Estimated by a model fitted to DFT

[ML-estimated r2SCAN+rVV10] CuMnAs(100) deposited on KF(100) (remark: this method failed a lab check: work of separation): work of separation (WoS) = 0.51 J/m²
[ML-estimated r2SCAN+rVV10] Ca₄Al₆O₁₃(100) deposited on PbClF(001): work of separation (WoS) = 0.37 J/m²